Estimates, from a fitted model

For each compound: ML-estimated formation enthalpy per atom [eV/atom]; ML-estimated Debye temperature [kelvin]; ML-estimated volume per atom [Å³]
TmI2 | -1.4, 131, 36
CsCa3ReTeO10 | -2.4, 380, 14.5
Gd2Zn | -0.26, 197, 27
ScW$_{2}$ (Fd$\bar{3}$m) | -0.03, 318, 18.1
AgSc(SO4)2 | -2.0, 375, 12.9
RbTi2F9 | -3.5, 280, 15.2
CeNb | -0.01, 166, 25
Li$_{13}$P$_{4}$N$_{10}$F$_{3}$ | -1.4, 710, 9.4
Yb$_{2}$W$_{4}$O$_{11}$ | -2.6, 372, 12.0
YbRh$_{3}$ | -0.47, 274, 15.8
NaAl$_{2}$Pt | -0.68, 315, 16.7
TaAsF10 | -2.7, 191, 15.2
FeNO$_{3}$ | -0.79, 389, 11.4
EuBi | -1.1, 147, 35
AuO | -0.02, 185, 14.4
Ni$_{2}$Ti$_{2}$ZnTe$_{7}$ | -0.57, 197, 24
NbAl1.53Cu0.47 | -0.46, 528, 15.3
Co$_{8}$S | -0.10, 419, 11.5
LiK2NO3 (P21/c) | -1.3, 303, 16.2
Br$_{3}$CdCl$_{2}$Cs$_{3}$ | -1.9, 122, 38
B$_{4}$Ir$_{3}$O$_{12}$ | -1.8, 495, 9.5
Lu2Sn2S7 | -1.3, 263, 22
NI$_{3}$ | 0.35, 102, 37
TiNi$_{2}$ | -0.37, 440, 12.4